These calculated values have been blurred a little, so none is exact

| compound | space group | case | method | remark | binding energy of the complex for Mg_{Hf}^2- + Si_{Hf}^2- -> (Mg_{Hf}-Si_{Hf})^4- (positive means attraction) [eV] |
|---|---|---|---|---|---|
| HfO2 (hafnium(IV) oxide) | Pca21, orthorhombic | pair made of a Si atom occupying a Hf lattice site and a Mg atom occupying a Hf lattice site | approximate HSE06 hybrid DFT | some electrons of Mg_Hf–Si_Hf(-4) may be the host's own; Mg_Hf–Si_Hf(-4) may not be converged | -0.14 |